Q: What does ML-HSE06 give for Zr on Y's site in Y2W3O12 (Pbcn) (remark: further charges may be stable)?
A: The donor ionization energy (+/0) is 1.06 eV.